Estimates for ideal, clean interfaces

Tc (10-11)/Ti<sub>2</sub>AlN (0001) interface
functional: surrogate r²SCAN+rVV10
work of separation: 5.85 J/m²

Y<sub>3</sub>Ge<sub>5</sub> (001)/Tc (10-10) interface
functional: surrogate r²SCAN+rVV10
work of separation: 3.59 J/m²

TiAl (101)/CoPt (001) interface
functional: surrogate r²SCAN+rVV10
work of separation: 5.14 J/m²

Zr<sub>2</sub>Se (010)/Nb<sub>3</sub>Te (111) interface
functional: surrogate r²SCAN+rVV10
work of separation: 3.18 J/m²

Ru<sub>7</sub>B<sub>3</sub> (0001)/CaCd<sub>2</sub>As<sub>2</sub> (0001) interface
functional: surrogate r²SCAN+rVV10
remark: this method failed a lab check: work of separation
work of separation: 2.63 J/m²

Tl (0001) on N-terminated MoN (11−20)
functional: surrogate r²SCAN+rVV10
remark: this method has passed no lab check, and failed one on pairs that react
work of separation: 0.85 J/m²

P-421c Pd4S(100) on R-3c Ni3C(11-23)
functional: surrogate r²SCAN+rVV10
work of separation: 3.73 J/m²

Fd-3m YRh2(110) on I4/m Zr5Te4(110)
functional: surrogate r²SCAN+rVV10
work of separation: 2.2 J/m²

Pm-3m YMg(110) on P42/mnm MgF2(110)
functional: surrogate r²SCAN+rVV10
remark: this method failed a lab check: work of separation
work of separation: 0.92 J/m²

Nb<sub>3</sub>Pt (110)/CuAl (001) interface
functional: surrogate r²SCAN+rVV10
work of separation: 3.83 J/m²

TiRu (100)/CdTe (100) interface
functional: surrogate r²SCAN+rVV10
remark: this method failed a lab check: work of separation
work of separation: 2.31 J/m²

tetragonal MoO<sub>2</sub> (001)/TiAl<sub>3</sub> (001) interface
functional: surrogate r²SCAN+rVV10
work of separation: 2.9 J/m²

MgSb<sub>2</sub>O<sub>6</sub> (001)/Ag<sub>2</sub>GeS<sub>3</sub> (110) interface
functional: surrogate r²SCAN+rVV10
work of separation: 1.38 J/m²

Ag (111) on Ti-terminated Ti<sub>2</sub>GaC (0001)
functional: surrogate r²SCAN+rVV10
remark: this method has passed no lab check, and failed one on pairs that react
work of separation: 3.32 J/m²

VIr<sub>3</sub> (111)/ScRh<sub>3</sub> (110) interface
functional: surrogate r²SCAN+rVV10
work of separation: 4.52 J/m²

Cu<sub>3</sub>Al (100)/rhombohedral Ga<sub>2</sub>O<sub>3</sub> (10-11) interface
functional: surrogate r²SCAN+rVV10
remark: this method failed a lab check: work of separation
work of separation: 2.11 J/m²